Learned estimates of DFT results for possibly hypothetical materials:

ML-r2SCAN+rVV10 gives amorphous Se-Te-Ge (39 at.% Te and 7 at.% Ge, balance Se) (remark: a learned potential made the glass) a ρ of 4.9 g cm⁻³.
ML-r2SCAN with HSE06 band edges gives a TiN contact to 6H-SiC(000-1) (remark: this method failed a lab check) an electron Schottky barrier of 0.6 eV.
ML-r2SCAN+rVV10 gives Sc4SeS4 in Cm, No. 8 a B0 of 81 GPa.
ML-r2SCAN+rVV10 with HSE06 band edges predicts that cubic TaN(100) on top of InSe(0001) (P63/mmc) (remark: this method failed a lab check) has an electron Schottky barrier of 0.0 eV.
ML-r2SCAN+rVV10 gives the (112) facet of AgGa3P2Te2 in P-4m2, No. 115 a valence band maximum below the vacuum level of 5.2 eV.
ML-r2SCAN+rVV10 gives amorphous In27Se36Te37 (remark: a learned potential made the glass) a ΔEf of -0.3 eV per atom.
ML-r²SCAN gives CeThAl4Fe4Si5 in I-4m2 a B0 of 126 GPa.
ML-r²SCAN gives Zr4Sn2S in C2/m, No. 12 a resistivity ρ at 300 K of 69 μΩ-cm.